Source of all values: a machine-learned model estimating the named method's output, not calculations or measurements. Some random noise has been added.

In the ML-estimated HSE06 description of the F_As–Ta_Ga complex in CuAu-I ordered In₀.₅Ga₀.₅As (P4̄m2, an ordered alloy), the complex binding energy (neutral pair from neutral constituents, energy released on pairing) is about 0.62 eV.
Based on ML-estimated HSE06, the binding energy of the complex (> 0 is attractive) for neutral defects for the Br–Se complex (Br_F–Se_F) in CaF2 (Fm-3m) is estimated at 0.07 eV.
ML-estimated HSE06 E_bind (energy cost of separating the pair) for neutral pair from neutral constituents for Fe(Ga)-Cl(i) in wurtzite GaN (P63mc, no. 186): 1.88 eV.
Modelling the complex formed by a substitutional S impurity at the P site and a substitutional Bi impurity at the P site (SP–BiP) in zinc-blende indium(III) phosphide (F-43m, #216) with ML-estimated HSE06, one finds that the Eb (isolated defects minus complex) for neutral defects is 0.42 eV.
As for the complex formed by Al incorporated on the Si sublattice and Zn at an interstitial site in sinoite (Si2N2O), the E_bind for neutral defects (energy released on pairing) with ML-estimated HSE06 comes out at 5.4 eV.
Question: For a palladium–fluorine defect pair (Pd_Si–F_i) in alpha-quartz SiO2 (P3_221, No. 154), what is the association energy for neutral defects (energy cost of separating the pair) in ML-estimated HSE06? Answer: 3.1 eV.
When a Nb–S defect pair (Nb(i)–S(O)) in bixbyite indium oxide (Ia-3) is treated with ML-estimated HSE06, the association energy (isolated defects minus complex) for neutral defects is 0.54 eV.
Within ML-estimated HSE06, the pair binding energy for neutral pair from neutral constituents (energy released on pairing) for the antimony–hafnium complex (Sb_As–Hf_B) in zinc-blende BAs comes to about 0.56 eV.
The pair binding strength (energy by which the neutral pair lies below its separate neutral constituents) for the Ru_Te substitutional defect directly beside one W atom in place of a host Te atom in single-layer molybdenum ditelluride, according to ML-estimated HSE06, is about 1.1 eV.
ML-estimated HSE06 puts the binding energy (positive if they attract) (between neutral defects) for the Se_C–Cl_C center in 4H-SiC at -0.16 eV.
The ML-estimated HSE06 data give the binding energy (positive if they attract) (between neutral defects) for Hf on C's site next to Zr on C's site in C (Fd-3m) as 0.7 eV.
ML-estimated HSE06 binding energy (positive if they attract) (between neutral defects) for a substitutional Ba impurity at the Ga site next to a substitutional Zn impurity at the In site in CuAu-type InGaAs$_{2}$ (ordered alloy phase): 0.4 eV.
The ML-estimated HSE06 prediction for the binding energy (neutral defects, isolated defects minus complex) of a vacancy of P next to Ba on Ga's site in zinc-blende GaP (F-43m) is 4.19 eV.
Property: binding energy (positive if they attract) (between neutral defects); system: a pair made of an interstitial Co atom and Fe replacing Cd (Co$_\text{i}$–Fe$_\text{Cd}$) in CdTe; ML-estimated HSE06 value: about 1.71 eV.
In the case of a Pt_{Y}-Te_{O} pair in cubic Y2O3 (Ia-3, cubic), the Eb (neutral defects, energy released on pairing) from ML-estimated HSE06 is 2.5 eV.
Method: ML-estimated HSE06; property: binding energy (positive if they attract) (between neutral defects); structure: Be on Ga's site next to Cr on Ga's site in wurtzite GaN (P63mc); value: 1.0 eV.
Within ML-estimated HSE06, the binding energy of the complex for neutral defects (energy cost of separating the pair) for V_Ti-Mo_i in rutile TiO2 (P4_2/mnm) comes to about 10.1 eV.
